Surrogate-model predictions for real and hypothetical materials (not calculations).

Formula, Theory, Remark, Result
a-Hf₀.₅Lu₀.₅O₁.₂₇N₀.₃₂ deposited on GaSb, ML-r2SCAN with hybrid band edges, a learned potential made the glass; this method failed a lab check, ΔEc (Hf₀.₅Lu₀.₅O₁.₂₇N₀.₃₂ relative to GaSb) 2.05 eV
a-Ta₀.₈Pr₀.₂O₂.₃ deposited on InAs, ML-r2SCAN with hybrid band edges, a learned potential made the glass; this method failed a lab check; 4f levels left out, ΔEc (Ta₀.₈Pr₀.₂O₂.₃ relative to InAs) 2.81 eV
a-Si₀.₅Ta₀.₅O₁.₉₃N₀.₂₁ deposited on GaN, ML-r2SCAN with hybrid band edges, a learned potential made the glass; this method failed a lab check, ΔEc (Si₀.₅Ta₀.₅O₁.₉₃N₀.₂₁ relative to GaN) 1.71 eV
amorphous HfSiO4 on monolayer WS2, ML-r2SCAN with hybrid band edges, a learned potential made the glass; this method failed a lab check, ΔEc (HfSiO₄ relative to WS₂) 2.12 eV
amorphous Zr0.6La0.4O1.8 on GaN, ML-r2SCAN with hybrid band edges, a learned potential made the glass; this method failed a lab check, ΔEc (Zr₀.₆La₀.₄O₁.₈ relative to GaN) 1.61 eV
amorphous Nb0.7Y0.3O2.2 on GaAs, ML-r2SCAN with hybrid band edges, a learned potential made the glass; this method failed a lab check, ΔEc (Nb₀.₇Y₀.₃O₂.₂ relative to GaAs) 0.88 eV
a-Zr₀.₉Zn₀.₁O₁.₉ deposited on GaN, ML-r2SCAN with hybrid band edges, a learned potential made the glass; this method failed a lab check, ΔEc (Zr₀.₉Zn₀.₁O₁.₉ relative to GaN) 1.35 eV
amorphous Nb0.9Hf0.1O2.45 on GaN, ML-r2SCAN with hybrid band edges, a learned potential made the glass; this method failed a lab check, ΔEc (Nb₀.₉Hf₀.₁O₂.₄₅ relative to GaN) 0.81 eV
a-Ti₀.₉P₀.₁O₂.₀₅ deposited on ML MoS₂, ML-r2SCAN with hybrid band edges, a learned potential made the glass; this method failed a lab check, ΔEc (Ti₀.₉P₀.₁O₂.₀₅ relative to MoS₂) 0.52 eV
amorphous Er0.7Ba0.3O1.35 on InP, ML-r2SCAN with hybrid band edges, a learned potential made the glass; this method failed a lab check; 4f levels left out, ΔEc (Er₀.₇Ba₀.₃O₁.₃₅ relative to InP) 2.19 eV
amorphous Si0.7Ti0.3O2 on monolayer WS2, ML-r2SCAN with hybrid band edges, a learned potential made the glass; this method failed a lab check, ΔEc (Si₀.₇Ti₀.₃O₂ relative to WS₂) 1.16 eV
amorphous Al0.9Mg0.1O1.45 on monolayer WS2, ML-r2SCAN with hybrid band edges, a learned potential made the glass; this method failed a lab check, ΔEc (Al₀.₉Mg₀.₁O₁.₄₅ relative to WS₂) 1.97 eV
a-La₀.₅Ti₀.₅O₁.₅N₀.₁₇ deposited on Si, ML-r2SCAN with hybrid band edges, a learned potential made the glass; this method failed a lab check, ΔEc (La₀.₅Ti₀.₅O₁.₅N₀.₁₇ relative to Si) 1.04 eV
a-Zr₀.₉Dy₀.₁O₁.₉₅ deposited on ML WS₂, ML-r2SCAN with hybrid band edges, a learned potential made the glass; this method failed a lab check; 4f levels left out, ΔEc (Zr₀.₉Dy₀.₁O₁.₉₅ relative to WS₂) 1.62 eV
a-B₀.₉Er₀.₁O₁.₅ deposited on 4H-SiC, ML-r2SCAN with hybrid band edges, a learned potential made the glass; this method failed a lab check; 4f levels left out, ΔEc (B₀.₉Er₀.₁O₁.₅ relative to 4H-SiC) 2.97 eV
a-ScO₁.₂₉N₀.₁₄ deposited on Ge, ML-r2SCAN with hybrid band edges, a learned potential made the glass; this method failed a lab check, ΔEc (Sc₁O₁.₂₉N₀.₁₄ relative to Ge) 2.35 eV
a-B₂Hf₂O₇ deposited on GaN, ML-r2SCAN with hybrid band edges, a learned potential made the glass; this method failed a lab check, ΔEc (B₂Hf₂O₇ relative to GaN) 2.83 eV
a-Hf₀.₉B₀.₁O₁.₉₅ deposited on GaAs, ML-r2SCAN with hybrid band edges, a learned potential made the glass; this method failed a lab check, ΔEc (Hf₀.₉B₀.₁O₁.₉₅ relative to GaAs) 2.18 eV
a-Ta₀.₈Y₀.₂O₂.₃ deposited on Si, ML-r2SCAN with hybrid band edges, a learned potential made the glass; this method failed a lab check, ΔEc (Ta₀.₈Y₀.₂O₂.₃ relative to Si) 0.79 eV
a-Si₂Tb₂O₇ deposited on 4H-SiC, ML-r2SCAN with hybrid band edges, a learned potential made the glass; this method failed a lab check; 4f levels left out, ΔEc (Si₂Tb₂O₇ relative to 4H-SiC) 1.59 eV
a-B₂Hf₂O₇ deposited on InAs, ML-r2SCAN with hybrid band edges, a learned potential made the glass; this method failed a lab check, ΔEc (B₂Hf₂O₇ relative to InAs) 4.09 eV
a-Ba₂La₂O₅ deposited on GaN, ML-r2SCAN with hybrid band edges, a learned potential made the glass; this method failed a lab check, ΔEc (Ba₂La₂O₅ relative to GaN) 1.20 eV
amorphous Al0.5Ca0.5O0.91N0.23 on Si, ML-r2SCAN with hybrid band edges, a learned potential made the glass; this method failed a lab check, ΔEc (Al₀.₅Ca₀.₅O₀.₉₁N₀.₂₃ relative to Si) 1.27 eV
a-Ti₀.₆Si₀.₄O₂ deposited on GaN, ML-r2SCAN with hybrid band edges, a learned potential made the glass; this method failed a lab check, ΔEc (Ti₀.₆Si₀.₄O₂ relative to GaN) 1.42 eV
amorphous Ta0.7P0.3O1.3 on GaN, ML-r2SCAN with hybrid band edges, a learned potential made the glass; this method failed a lab check, ΔEc (Ta₀.₇P₀.₃O₁.₃ relative to GaN) 1.18 eV
a-Zr₀.₈Pr₀.₂O₁.₆₃N₀.₁₈ deposited on ML MoS₂, ML-r2SCAN with hybrid band edges, a learned potential made the glass; this method failed a lab check; 4f levels left out, ΔEc (Zr₀.₈Pr₀.₂O₁.₆₃N₀.₁₈ relative to MoS₂) 2.39 eV
a-Nd₂O₃ deposited on Ga₂AsP, ML-r2SCAN with hybrid band edges, a learned potential made the glass; this method failed a lab check; 4f levels left out, ΔEc (Nd₂O₃ relative to Ga₂AsP) 1.26 eV
a-Ga₀.₆Ti₀.₄O₁.₇ deposited on Ge, ML-r2SCAN with hybrid band edges, a learned potential made the glass; this method failed a lab check, ΔEc (Ga₀.₆Ti₀.₄O₁.₇ relative to Ge) 1.40 eV
a-SiO₂ deposited on Si₃Ge, ML-r2SCAN with hybrid band edges, a learned potential made the glass; this method failed a lab check, ΔEc (SiO₂ relative to Si₃Ge) 3.44 eV
a-P₀.₈Sc₀.₂O₂.₃ deposited on ML MoTe₂, ML-r2SCAN with hybrid band edges, a learned potential made the glass; this method failed a lab check, ΔEc (P₀.₈Sc₀.₂O₂.₃ relative to MoTe₂) 2.31 eV
amorphous Sn0.8Ga0.2O1.38N0.35 on 4H-SiC, ML-r2SCAN with hybrid band edges, a learned potential made the glass; this method failed a lab check, ΔEc (Sn₀.₈Ga₀.₂O₁.₃₈N₀.₃₅ relative to 4H-SiC) -1.65 eV
a-ZnO deposited on Si, ML-r2SCAN with hybrid band edges, a learned potential made the glass; this method failed a lab check, ΔEc (ZnO relative to Si) -0.93 eV